Surrogate-model predictions

{"formula": "cubic Sc2O3", "sg": "Ia-3", "case": "Mn interstitial beside a F atom occupying an O site", "xc": "ML-predicted HSE06", "remark": "shallow levels aren't counted", "(+4/+3) level measured from the valence band maximum [eV]": 1.54}
{"formula": "hexagonal La2O3", "case": "-2 state of interstitially diffusing Si", "xc": "ML-estimated HSE06", "diffusion barrier [eV]": 1.23}
{"formula": "SiC", "case": "-2 state of Mg_Si bound to a nearest-neighbour Si vacancy, 3C", "xc": "ML-HSE06", "migration barrier [eV]": 4}
{"formula": "ZnTe", "sg": "F-43m", "case": "S hopping via vacancies, zinc-blende, on Te's site, paired with a vacancy of Te, charge 0", "xc": "ML-estimated HSE06", "migration energy [eV]": 2.02}
{"formula": "wurtzite GaN", "case": "La on Ga's site next to interstitial O", "xc": "estimated HSE06", "binding energy for La_Ga(0) + O_i(0) → La_Ga–O_i(0) [eV]": 0.48}
{"formula": "InGaZnO4", "sg": "P2/m", "case": "Mg on Ga's site next to W on Ga's site, an ordered alloy", "xc": "ML-HSE06", "Fermi-level-dependent binding energy at the valence band's top [eV]": 0.72}
{"formula": "litharge-type SnO", "case": "extra, interstitial carbon atom beside a F_O substitution", "xc": "ML-predicted HSE06", "stabilization energy of the pair in F_O(+1) + C_i(0) → F_O–C_i(+1) [eV]": 0.29}
{"formula": "α-alumina", "case": "defect pair of vanadium at an interstitial site and vanadium at an interstitial site", "xc": "surrogate HSE", "Eb (isolated defects minus complex) for n-type limit, EF = Ec [eV]": 1.7}
{"formula": "polar orthorhombic HfO2", "case": "Y at a Hf site beside substitutional Fe on the Hf sublattice", "xc": "estimated HSE06", "binding energy (positive if they attract) (Fe_Hf(+1) + Y_Hf(+1) → Fe_Hf–Y_Hf(+2)) [eV]": 0.24}
{"formula": "HfZrO4", "sg": "Pc", "case": "Ag on Zr's site next to La on Hf's site, an ordered alloy", "xc": "ML-estimated HSE06", "equilibrium binding energy at the conduction band's bottom [eV]": -0.18}
{"formula": "α-quartz GeO2", "case": "Se_O substitution paired with a beryllium atom at an interstitial site", "xc": "ML-HSE06", "remark": "shallow levels aren't counted", "location of ε(+4/+3) above the valence band edge [eV]": 0.14}
{"formula": "β-Ga2O3", "case": "Ta substituting for Ga next to a missing O atom", "xc": "ML-predicted HSE06", "remark": "shallow levels aren't counted", "+4/+2 charge-state transition energy above the VBM [eV]": 2.21}